These calculated values have been blurred a little, so none is exact

crystal; symmetry; case; theory; remark; result
h-BN; P63/mmc; N substituting for B as a nearest neighbour of a single C atom replacing B; approximate HSE06; -; binding energy with pair and constituents neutral 0.69 eV
bixbyite In2O3; Ia-3; V_O defect in the first coordination shell of an empty In lattice site; approximate HSE06; -; binding energy (positive if they attract) (Fermi level at the conduction band's bottom) 3 eV
alpha-quartz SiO2; P3221; nearest-neighbour pair of Ge occupying one Si site and interstitial Cu; approximate HSE06; -; binding energy (positive if they attract) (Ge_Si(0) + Cu_i(+2) → Ge_Si–Cu_i(+2)) 0.31 eV
α-Al2O3; -; Ge_Al-Zr_Al pair; approximate HSE06; -; binding energy of the complex formed via Ge_Al(+1) + Zr_Al(+1) → Ge_Al–Zr_Al(+2) -0.04 eV
monoclinic HfO2; -; N atom occupying an O site paired with substitutional Sn on the Hf sublattice; approximate HSE06; -; stabilization energy of the pair in N_O(+2) + Sn_Hf(0) → N_O–Sn_Hf(+2) 0.35 eV
crystalline InGaZnO4, with Ga and Zn ordered in rows; -; nearest-neighbour pair of a single Zn atom replacing Ga and one Ga atom in place of a host Zn atom; approximate HSE06; -; energy gain upon Ga_Zn(+1) + Zn_Ga(-1) → Ga_Zn–Zn_Ga(0) 0.35 eV
Hf0.5Zr0.5O2 in hafnia's polar orthorhombic form, with Hf and Zr in alternate (001) planes; -; Si on the Hf site beside Al on the Hf site; approximate HSE06; "the host may rearrange around Al_Hf–Si_Hf(+2); the host may rearrange around Al_Hf(+1)"; binding energy when E_F lies at the host's own trapped hole's level 0.61 eV
diamond cubic Si; Fd-3m; C on Si's site next to interstitial Co; approximate HSE06; -; equilibrium binding energy at mid-gap 0.16 eV
cuprite Cu2O; -; Cl on O's site next to N on O's site; approximate HSE06; Cl_O–N_O can rearrange into a lower defect; neutral-state association energy 2 eV
wurtzite GaN; P63mc; B in place of one Ga atom paired with substitutional Zn on the Ga sublattice; approximate HSE06; -; binding energy of the neutral pair 0.18 eV
monoclinic ZrO2; -; Si on the Zr site beside a C atom occupying an O site; approximate HSE06; -; binding energy (positive if they attract) (C_O(+2) + Si_Zr(0) → C_O–Si_Zr(+2)) 3.16 eV
diamond-cubic Ge; Fd-3m; In at a site normally held by Ge and Bi at a site normally held by Ge side by side; approximate HSE06; -; pair binding energy for a Fermi level at the conduction band's bottom 0.36 eV
In0.5Ga0.5As, with In and Ga in alternate (001) planes (the real alloy is mostly random); -; Sn_In substitution next to a Zn atom occupying a Ga site; approximate HSE06; -; Fermi-level-dependent binding energy at mid-gap 0.2 eV
rhombohedral LaAlO3; R-3c; Al monovacancy and Hf substituting for Al on neighbouring sites; approximate HSE06; -; pair binding energy at total charge -2 0.02 eV
wurtzite AlN; -; one Zr atom in place of a host Al atom adjacent to an interstitial H atom; approximate HSE06; -; stabilization energy of the pair in Zr_Al(+1) + H_i(-1) → Zr_Al–H_i(0) 1.36 eV
4H-SiC; -; Mg on Si's site next to Ti on Si's site; approximate HSE06; -; fixed-charge binding energy for Mg_Si(-2) + Ti_Si(0) → Mg_Si–Ti_Si(-2) 0.17 eV
2H-MoS2; P63/mmc; nearest-neighbor pair of a S vacancy and P on the S site; approximate HSE06; P_S–v_S(-3) has its parts in two layers; pair binding energy at total charge -3 0.22 eV
rutile GeO2; -; O vacancy beside Al on the Ge site; approximate HSE06; -; charge-conserving binding energy for Al_Ge(-1) + v_O(0) → Al_Ge–v_O(-1) 0.34 eV
HfSiO4; I41/amd; complex of the Ti_Hf substitutional defect and one Si atom in place of a host Hf atom at nearest-neighbour separation; approximate HSE06; -; binding energy (positive if they attract) (Si_Hf(-2) + Ti_Hf(-1) → Si_Hf–Ti_Hf(-3)) -0.28 eV
zinc-blende GaAs; F-43m; C_As-Ga_As pair; approximate HSE06; -; binding energy (positive if they attract) (Fermi level at the conduction band's bottom) -0.72 eV
C-type Y2O3; -; H_i-H_i pair; approximate HSE06; -; binding energy (positive if they attract) (H_i(+1) + H_i(+1) → H_i–H_i(+2)) -0.13 eV
c-BAs; -; As occupying one B site paired with the Be-on-B substitution at nearest-neighbour distance; approximate HSE06; -; neutral binding energy 1.52 eV
zinc-blende InP; -; C-on-P substitution adjacent to S substituting for P; approximate HSE06; -; binding energy (attraction positive) for C_P(-1) + S_P(+1) → C_P–S_P(0) 0.29 eV
β-Ga2O3; -; Cl_O-Hf_Ga complex; approximate HSE06; -; binding energy of the pair in charge state +2 -0.85 eV